According to ML-r2SCAN+rVV10, NbRuW17S35 (space group P3m1) has a plasma frequency ωp of 0.9 eV.
According to ML-r2SCAN+rVV10 with HSE06 band edges, tungsten mononitride (10-10) [P-6m2] on an Ag₂ZnSiO₄(010) [Pc] substrate (remark: this method failed a lab check) has a Schottky barrier to the conduction band of 0.1 eV.
According to ML-r²SCAN, crystalline VIrC2 on amorphous HfO2 with 2 O/nm² between them (remark: a learned potential made the glass) has a work per unit area to separate the interface without relaxation of 2.7 J/m2.
At the ML-r²SCAN level, a (10-2)-oriented surface of V₂GaGe (space group P2₁/m) shows a surface energy per unit area of 1.5 J/m2.
At the ML-HSE level, V on Te's site in GeSiTeSe3 (space group P1) (remark: further charges may be stable) shows a (+/0) charge transition level above the VBM of 0.3 eV.
According to ML-r2SCAN+rVV10, a (100)-oriented surface of AcMgInSiN₄ (space group I-42m) has a surface energy per unit area of 1.7 J/m2.
At the ML-r²SCAN level, CaZrPdF₈ (space group P-1) shows a static dielectric constant κ of 6.4.
At the ML-r²SCAN level, a dilute solid solution of molybdenum in body-centered cubic Pd shows a solution energy referenced to the solute's elemental chemical potential of -0.5 eV.
At the ML-r2SCAN+rVV10 with HSE06 band edges level, Mg on In's site in ZnInAsTe (space group R3m) (remark: further charges may be stable) shows a (0/−) charge transition level above the VBM of 0.0 eV.
At the ML-r²SCAN level, V2AlC on Ga2AsP(001) shows an interfacial energy per unit area (γ_int) of 0.7 J/m2.
According to ML-HSE06 with spin-orbit coupling where it matters, averaged at 300 K, over all directions, K₂MgHfTe₄ (space group P2/m) has an average hole effective mass (HSE06) of 0.5 m₀.
According to ML-r2SCAN+rVV10, bilayer YCBr (remark: this method failed a lab check) has an energy per unit area required to separate the layers of 0.23 J/m2.